crystal	functional	remark	electron barrier [eV]
Fm-3m Ir(110) on F-43m BeTe(110)	ML-r²SCAN+rVV10 with HSE06 band edges	this method failed a lab check	1.50
Co2Si(100) on a BaNiF6(10-10) substrate	ML-r²SCAN+rVV10 with HSE06 band edges	this method failed a lab check	0.51
HoHg(110) on an AlSb(100) substrate	ML-r²SCAN+rVV10 with HSE06 band edges	this method failed a lab check; 4f levels left out	0.94
Cu(100) on a Cs2PbCl6(111) substrate	ML-r²SCAN+rVV10 with HSE06 band edges	this method failed a lab check	-0.14